Calculated results with some random noise added

{"formula": "wurtzite GaN", "sg": "P63mc", "case": "C on Ga's site next to Ca on Ga's site", "xc": "approximate HSE06", "binding energy E_b for neutral pair from neutral constituents (positive means attraction) [eV]": 4.31}
{"formula": "baddeleyite-type hafnium(IV) oxide", "case": "(Mg_Hf + Sn_Hf) complex", "xc": "approximate HSE06", "binding energy E_b for E_F = E_v + E_g/2 (positive means attraction) [eV]": -0.1}
{"formula": "4H-carborundum", "case": "(C_Si + Mg_Si) complex", "xc": "approximate HSE06", "binding energy E_b for E_F = E_v + E_g/2 (positive means attraction) [eV]": 0.23}
{"formula": "monoclinic ZrO2", "sg": "P21/c", "case": "F on O's site next to N on O's site", "xc": "approximate HSE06", "binding energy E_b for neutral pair from neutral constituents (positive means attraction) [eV]": 3.85}